Q: What does ML-revTPSS give for cubic Y4Pt3 in I-43d?
A: The predicted band gap is 0.0 eV.

Q: What does ML-r2SCAN give for monoclinic ZrNi6Al3 in P21/m?
A: The predicted band gap is 0.0 eV.